SrNiN3 (C2/m), at 300 K by ML-r²SCAN -> κ_lat without phonon-isotope scattering 2.05 W/(m K)
ZnY2ON2 (P3m1), temperature: 300 by ML-r²SCAN+rVV10 -> isotropic average of the lattice thermal conductivity tensor at 300 K without isotopic disorder (phonon Boltzmann equation, r2SCAN meta-GGA) 9.1 W/(m K)